(0 0 1)-oriented orthorhombic CsCaSF surface (No. 62)
functional: ML-r2SCAN
ionisation energy: 4.07 eV

(2 1 1)-oriented orthorhombic LiPtRhO₄ surface (No. 74)
functional: ML-r2SCAN+D4
ionisation energy: 5.01 eV

(0 1 0)-oriented triclinic Sr₃Y₂O₆ surface (No. 2)
functional: ML-r2SCAN
ionisation energy: 3.98 eV

tetragonal iron diindium tetrasulfide (FeIn₂S₄) (No. 121), (1 1 0) slab
functional: ML-r2SCAN+rVV10
ionisation energy: 5.31 eV

(011̄2)-oriented rhombohedral Sr₃Sc₄O₉ surface (No. 146)
functional: ML-r2SCAN
ionisation energy: 4.59 eV

(0 1 0)-oriented orthorhombic Y₂Zn₂O₅ surface (No. 29)
functional: ML-r2SCAN
ionisation energy: 5.85 eV

Tl2HfTe3 (Fddd), (001) surface
functional: ML-r2SCAN+rVV10
ionisation energy: 4.35 eV

(1 0 3)-oriented orthorhombic CuGeAsS surface (No. 24)
functional: ML-r2SCAN
ionisation energy: 5.09 eV

(0001)-oriented hexagonal AgIn₅Ti₂(BO₃)₈ surface (No. 176)
functional: ML-r2SCAN
ionisation energy: 5.53 eV

(0001)-oriented trigonal YCuAg₇PSe₈ surface (No. 147)
functional: ML-r2SCAN+rVV10
ionisation energy: 5.43 eV

(0 1 0)-oriented monoclinic Rb₄Ba₂SnSb₄ surface (No. 9)
functional: ML-r2SCAN+rVV10
ionisation energy: 2.43 eV

(1 0 2)-oriented monoclinic K₂RhAlO₄ surface (No. 10)
functional: ML-r2SCAN
ionisation energy: 2.76 eV